Formula  Space group  Theory  Bulk resistivity at room temperature [μΩ-cm]
PtGeSb  P2/m  ML-r²SCAN  23.2
In5Pu4Te  I4/m  ML-PBEsol + SOC  140
ScCu3Se4  I-42m  ML-PBEsol + SOC  76
Ca3ZnO  Cmcm  ML-r²SCAN  33.1
Mg4Cu4Ni5B6Ru6  Fm-3  ML-r²SCAN  53
Zr2Mn5Sn3  Pmm2  ML-r²SCAN  140
Co3PtN  Pm-3m  ML-GGA-PBEsol  26.9
FeCuTeAsPd3Rh  P-31m  ML-PBEsol + SOC  41.2
Sm7Ti12Al48Fe9Rh3  P1  ML-r²SCAN  97
Zr4VN5  I4/m  ML-r²SCAN  42.8
Mg2NiAs2  R-3  ML-r²SCAN  60
YTi10Sn2C3N6  C2/m  ML-GGA-PBEsol  39.4
Ba2MgIn  R3m  ML-GGA-PBEsol  109
NiRuPt4  P3m1  ML-r²SCAN  13.8
Pd2GaSe3  P-3m1  ML-r²SCAN  70
La2Hf3Ag3Ir  P-3m1  ML-PBEsol + SOC  88
Sc6Ga2Ni3Pd9S8  C2/m  ML-r²SCAN  86
U2NbC3  P-3m1  ML-r²SCAN  71
MgAg7  Fm-3m  ML-r²SCAN  2.81
HfSiS  P4/nmm  ML-PBEsol + SOC  18.7
HoRh2Nb2  I4/mmm  ML-r²SCAN  28.0
Ba2La4MgAl5Pd  P4/mmm  ML-r²SCAN  97
Co5Ni  P-62m  ML-GGA-PBEsol  2.71
Eu2In3Sb3Se8  P3m1  ML-r²SCAN  121